Machine-learning estimates, not calculations

{"compound": "Ce (001) in contact with Al-terminated Ti2AlC (0001) (211 MAX type)", "method": "ML-r2SCAN+rVV10", "remark": "this method has passed no lab check, and failed one on pairs that react", "work of separation W_sep [J m⁻²]": 2.4}
{"compound": "cubic YRh2 (100)/tetragonal HfO2 (001)", "method": "ML-r2SCAN+rVV10", "remark": "this method failed a lab check: work of separation", "work of separation W_sep [J m⁻²]": 2.2}
{"compound": "Pnnm OsSb2(010) on Fd-3m Ag2MoO4(111)", "method": "ML-r2SCAN+rVV10", "work of separation W_sep [J m⁻²]": 1.4}
{"compound": "tetragonal Hf2Ge (101)/cubic LaRu2 (100)", "method": "ML-r2SCAN+rVV10", "work of separation W_sep [J m⁻²]": 3.5}
{"compound": "cubic Co2MnSn (110)/cubic Ni3Si (110)", "method": "ML-r2SCAN+rVV10", "work of separation W_sep [J m⁻²]": 4.2}
{"compound": "tetragonal MnIr (112)/cubic Pt (100)", "method": "ML-r2SCAN+rVV10", "work of separation W_sep [J m⁻²]": 4.8}
{"compound": "P3121 BaZnO2(01-12) on I-42m Cu2CdGeTe4(001)", "method": "ML-r2SCAN+rVV10", "work of separation W_sep [J m⁻²]": 0.9}
{"compound": "hexagonal Mg (0001)/rhombohedral ScCl3 (0001)", "method": "ML-r2SCAN+rVV10", "remark": "this method failed a lab check: work of separation", "work of separation W_sep [J m⁻²]": 0.1}
{"compound": "tetragonal ZrSiSe (001)/cubic V3Sn (111)", "method": "ML-r2SCAN+rVV10", "work of separation W_sep [J m⁻²]": 1.5}
{"compound": "trigonal IrGe4 (0001)/hexagonal Ti2InN (0001)", "method": "ML-r2SCAN+rVV10", "work of separation W_sep [J m⁻²]": 4.3}
{"compound": "Ni(001) on SrMoO4(001) (scheelite structure)", "method": "ML-r2SCAN+rVV10", "remark": "this method failed a lab check: a work of adhesion's change between two substrates", "work of separation W_sep [J m⁻²]": 1.2}
{"compound": "Fd-3m Si(111) on Pnnm InS(010)", "method": "ML-r2SCAN+rVV10", "work of separation W_sep [J m⁻²]": 1.9}
{"compound": "cubic Ag (111)/orthorhombic TiSi (110)", "method": "ML-r2SCAN+rVV10", "work of separation W_sep [J m⁻²]": 2}
{"compound": "orthorhombic SrNbO3 (101)/cubic Si (100)", "method": "ML-r2SCAN+rVV10", "remark": "this method failed a lab check: work of separation", "work of separation W_sep [J m⁻²]": 2.3}
{"compound": "P6/mmm ThIr5(0001) on P-3m1 Pr2O2Se(0001)", "method": "ML-r2SCAN+rVV10", "remark": "this method failed a lab check: work of separation", "work of separation W_sep [J m⁻²]": 2.1}
{"compound": "tetragonal CoSn2 (110)/orthorhombic Ba2PdF6 (100)", "method": "ML-r2SCAN+rVV10", "remark": "this method failed a lab check: work of separation", "work of separation W_sep [J m⁻²]": 0.7}
{"compound": "hexagonal Zn (0001)/hexagonal Ru (10-10)", "method": "ML-r2SCAN+rVV10", "work of separation W_sep [J m⁻²]": 3.8}
{"compound": "monoclinic Ta2Se3 (10-1)/hexagonal MgB2 (10-11)", "method": "ML-r2SCAN+rVV10", "work of separation W_sep [J m⁻²]": 1}
{"compound": "cubic Nb3Au (100)/orthorhombic ZrO2 (110)", "method": "ML-r2SCAN+rVV10", "remark": "this method failed a lab check: work of separation", "work of separation W_sep [J m⁻²]": 2.4}
{"compound": "tetragonal Ir3Si (001)/cubic Pb (111)", "method": "ML-r2SCAN+rVV10", "work of separation W_sep [J m⁻²]": 3}
{"compound": "cubic Ca2Ta2O7 (100)/tetragonal Ba2ZrS4 (001)", "method": "ML-r2SCAN+rVV10", "work of separation W_sep [J m⁻²]": 0.9}
{"compound": "hexagonal Ni3N (0001)/hexagonal BeO (0001)B", "method": "ML-r2SCAN+rVV10", "remark": "this method failed a lab check: work of separation", "work of separation W_sep [J m⁻²]": 1.7}
{"compound": "La(001) on K-ended KMgF3(001) (cubic perovskite structure)", "method": "ML-r2SCAN+rVV10", "remark": "this method failed a lab check: a work of adhesion's change between two substrates", "work of separation W_sep [J m⁻²]": 0.4}
{"compound": "cubic Al (110)/hexagonal InN (11-20)", "method": "ML-r2SCAN+rVV10", "remark": "this method failed a lab check: work of separation", "work of separation W_sep [J m⁻²]": 2.3}
{"compound": "tetragonal TaRu (101)/orthorhombic Sr2GeSe4 (010)", "method": "ML-r2SCAN+rVV10", "remark": "this method failed a lab check: work of separation", "work of separation W_sep [J m⁻²]": 1.6}
{"compound": "cubic BaO (100)/cubic CuCl (110)", "method": "ML-r2SCAN+rVV10", "work of separation W_sep [J m⁻²]": 0.4}
{"compound": "cubic SrTl (100)/hexagonal BaAgSb (10-10)", "method": "ML-r2SCAN+rVV10", "remark": "this method failed a lab check: work of separation", "work of separation W_sep [J m⁻²]": 0.9}
{"compound": "orthorhombic SrNbO3 (010)/cubic HoRh (111)", "method": "ML-r2SCAN+rVV10", "work of separation W_sep [J m⁻²]": 2.7}
{"compound": "hexagonal YSi2 (11-20)/cubic ZnSe (111)B", "method": "ML-r2SCAN+rVV10", "remark": "this method failed a lab check: work of separation", "work of separation W_sep [J m⁻²]": 1.2}
{"compound": "rhombohedral Ga2O3 (01-12)/trigonal CaSb2O6 (10-12)", "method": "ML-r2SCAN+rVV10", "work of separation W_sep [J m⁻²]": 1.6}
{"compound": "tetragonal YB4 (100)/monoclinic NdNbO4 (010)", "method": "ML-r2SCAN+rVV10", "remark": "this method failed a lab check: work of separation", "work of separation W_sep [J m⁻²]": 1.6}
{"compound": "P4/mmm FeNi(001) on Fd-3m LaRu2(100)", "method": "ML-r2SCAN+rVV10", "work of separation W_sep [J m⁻²]": 3.7}